Estimates from a network trained on simulations for possibly hypothetical materials

With ML-r²SCAN+rVV10, we obtain for the single-layer α-In2Se3 (octahedral In down)/Re(0001) interface a Wad (unrelaxed) of 2.92 J/m². Calculations on the single-layer WS2/HfN(100) interface with ML-r²SCAN+rVV10 yield a Wad (unrelaxed) of 1.25 J/m².